Surrogate-model predictions

compound, functional, remark, work of interfacial separation [J/m²]
Tc (101̄0)/Sr₂NBr (101̄4) interface, estimated r²SCAN+rVV10, this method failed a lab check: work of separation, 2.02
P4/mmm CuAu(101) on I4/mmm ZrH2(101), estimated r²SCAN+rVV10, -, 2.25
FePt (001)/tetragonal MoO₂ (001) interface, estimated r²SCAN+rVV10, -, 2.59
Ti₃AlN (100)/B₁₃C₂ (0001) interface, estimated r²SCAN+rVV10, -, 3.97
Pt (100)/Pb (111) interface, estimated r²SCAN+rVV10, -, 3.35
PdHg (110)/SrMg₂Bi₂ (101̄1) interface, estimated r²SCAN+rVV10, this method failed a lab check: work of separation, 1.05
ZrB₁₂ (100)/Nb₃Ge (100) interface, estimated r²SCAN+rVV10, -, 5.46
Pnnm PtGe2(010) on Pnnm FeP2(101), estimated r²SCAN+rVV10, this method failed a lab check: work of separation, 2.27
TiB (001)/Nb₃Sn (100) interface, estimated r²SCAN+rVV10, -, 4.14
FeCo (110)/Ta₂B (211) interface, estimated r²SCAN+rVV10, -, 5.21
Au (110)/GaPO₄ (0001) interface, estimated r²SCAN+rVV10, this method failed a lab check: work of separation, 1.24
Fd-3m LuIr2(100) on F-43m GaAs(100), estimated r²SCAN+rVV10, this method failed a lab check: work of separation, 2.78
LiPb (011̄2)/SrO (100) interface, estimated r²SCAN+rVV10, this method failed a lab check: work of separation, 0.68
Fm-3m NaBr(110) on R-3m RbHoS2(10-14), estimated r²SCAN+rVV10, -, 0.42
LaCuOS (001)/NdS₂ (010) interface, estimated r²SCAN+rVV10, -, 1.09
TaGe₂ (101̄1)/NdN (100) interface, estimated r²SCAN+rVV10, this method failed a lab check: work of separation, 1.91